Values estimated by a neural network for possibly hypothetical materials

When a neutral Se vacancy in Ca5Te4Se (I-4) (Se-rich) is calculated with ML-r2SCAN+rVV10, the defect formation energy is 5.01 eV.

We ran ML-r2SCAN+rVV10 on trigonal CaMg<sub>2</sub>As<sub>2</sub>(0001) on top of cubic NaCl(100) (remark: this method failed a lab check) and found that its separation work is 0.45 J/m².

We ran ML-r2SCAN meta-GGA on Bi<sub>11</sub>MnF<sub>36</sub> (C2) (T = 300 K) and found that its κ<sub>L</sub> (isotopically pure) is 0.84 W m-1 K-1.

When amorphous Ta<sub>0.48</sub>Al<sub>0.43</sub>Hf<sub>0.09</sub>O<sub>2.02</sub> is calculated with ML-r2SCAN+rVV10 (remark: a learned potential made the glass), the formation energy is -3.15 eV/atom.

When the (001) surface plane of Y<sub>2</sub>Sb (C2/m) is calculated with ML-r2SCAN meta-GGA, the surface energy γ is 0.90 J/m².

When amorphous Al<sub>0.69</sub>Te<sub>0.31</sub>O<sub>1.66</sub> is calculated with ML-r2SCAN with HSE06's shift (remark: a learned potential made the glass; this method failed a lab check), the estimated Tauc band gap is 4.10 eV.

When amorphous silicon yttrium aluminum scandium oxynitride (Si<sub>0.8</sub>Y<sub>0.09</sub>Al<sub>0.08</sub>Sc<sub>0.03</sub>O<sub>1.429</sub>N<sub>0.314</sub>) is calculated with ML-r2SCAN meta-GGA (remark: a learned potential made the glass), the formation energy is -2.62 eV/atom.

When the (310) surface plane of Th<sub>2</sub>Tc<sub>2</sub>C<sub>3</sub> (C2/m) is calculated with ML-r2SCAN meta-GGA, the surface energy γ is 1.58 J/m².